Surrogate-model predictions for possibly hypothetical materials (not simulated directly):

Formula & Space group & System & Functional & Remark & Result \\
\hline
AlN(10-10) (P6_3mc)/InTaO4(110) (P2/c) & - & - & ML-r2SCAN+rVV10 with HSE06 band edges & - & valence offset (film less substrate) 1.49 eV \\
Al2Cu2Te16W7 & P-31m & - & ML-r²SCAN & - & bulk modulus 37.6 GPa \\
amorphous Ge66Si16Te9Se9 & - & - & ML-r²SCAN & a learned potential made the glass & static dielectric constant 20.4 \\
Mg3PtSi4 & Im-3m & (321) surface & ML-r²SCAN & - & surface energy 0.76 J/m2 \\
amorphous Dy61Mg15La15Bi9 oxide & - & - & ML-r²SCAN & a learned potential made the glass & static dielectric constant 19.3 \\
interface between Sc3Mo and a-HfSiO4, with 2 O/nm² at the interface & - & - & ML-r²SCAN & a learned potential made the glass; this method failed a lab check & effective work function 3.74 eV \\
Sn4Sb4AuO3 & Pmmm & - & ML-r²SCAN & - & shear modulus 18.2 GPa \\
interface between V3Ni and a-Al2O3 & - & - & ML-r²SCAN & a learned potential made the glass; this method failed a lab check & effective work function 4.03 eV \\
Rb2SnIBr3 & I4mm & - & ML-HSE06 & - & predicted band gap 1.62 eV \\
monolayer Bi2Te3/Au(111) interface & - & - & ML-r2SCAN+rVV10 & - & unrelaxed work of separation 0.75 J/m² \\
PrY3Se6 & P21/m & (001) surface, from the bulk band edges & ML-HSE06 & 4f levels left out & ionization potential 5.28 eV \\
Pd(001)/ThO2(110) (fluorite structure) stack & - & - & ML-r2SCAN+rVV10 with HSE06 band edges & - & electron barrier 3.66 eV \\
interface between crystalline AuNb and a-Al2O3 & - & - & ML-r²SCAN & a learned potential made the glass; this method failed a lab check & effective work function 4.33 eV \\
Al7P5Se3 & Pmc2_1 & (010) surface plane & ML-r2SCAN+rVV10 & - & ionization potential 5.94 eV \\
ZnPdF6(0001) (R-3)/GaSb(110) (F-43m) & - & - & ML-r2SCAN+rVV10 with HSE06 band edges & - & valence offset (film less substrate) -3.41 eV \\
C5H5CoF7O2 & P21/c & - & ML-r2SCAN+rVV10 & - & electron effective mass 30 m_e \\